Values estimated by a neural network for known or invented materials (not first-principles results):

YCu2 on H-terminated diamond(001) was studied in ML-r2SCAN with HSE06 band edges (remark: this method failed a lab check), where its hole barrier equals 1.61 eV.

Within ML-r2SCAN with HSE06 band edges, NiB on Si(110) (remark: this method failed a lab check) is found to have a hole barrier of 0.56 eV.

Within ML-r2SCAN with HSE06 band edges, the TaGe₂–β-Ga₂O₃(001) interface (remark: this method failed a lab check) is found to have a hole barrier of 3.64 eV.

PtBi on CdS(0001) was studied in ML-r2SCAN with HSE06 band edges (remark: this method failed a lab check), where its hole barrier equals 1.87 eV.

the Ti₂Ga₃–GaAs(001) interface was studied in ML-r2SCAN with HSE06 band edges (remark: this method failed a lab check), where its hole barrier equals 0.67 eV.

Hf3Rh5 on GaSb(001) was studied in ML-r2SCAN with HSE06 band edges (remark: this method failed a lab check), where its hole barrier equals 0.16 eV.

Within ML-r2SCAN with HSE06 band edges, the Ti₃Pt₅–diamond(110) interface (remark: this method failed a lab check) is found to have a hole barrier of 1.07 eV.

Within ML-r2SCAN with HSE06 band edges, the TaPd₂–Si(110) interface (remark: this method failed a lab check) is found to have a hole barrier of 0.55 eV.

Within ML-r2SCAN with HSE06 band edges, YRh5 on GaAs(110) (remark: this method failed a lab check) is found to have a hole barrier of 0.61 eV.

V3Ge on Ge(001) was studied in ML-r2SCAN with HSE06 band edges (remark: this method failed a lab check), where its hole barrier equals 0.04 eV.

Within ML-r2SCAN with HSE06 band edges, ReSi on diamond(111) (remark: this method failed a lab check) is found to have a hole barrier of 0.91 eV.

the NbAu₂–Cd₂SeTe(001) interface was studied in ML-r2SCAN with HSE06 band edges (remark: this method failed a lab check), where its hole barrier equals 0.97 eV.

Within ML-r2SCAN with HSE06 band edges, the Ta₂B–H-terminated diamond(001) interface (remark: this method failed a lab check) is found to have a hole barrier of 0.63 eV.

Within ML-r2SCAN with HSE06 band edges, the CaGe–H-terminated diamond(001) interface (remark: this method failed a lab check) is found to have a hole barrier of 1.51 eV.

Within ML-r2SCAN with HSE06 band edges, NbSi2 on N-terminated diamond(111) (remark: this method failed a lab check) is found to have a hole barrier of 3.79 eV.

LaTe on ZnO(0001) was studied in ML-r2SCAN with HSE06 band edges (remark: this method failed a lab check), where its hole barrier equals 3.16 eV.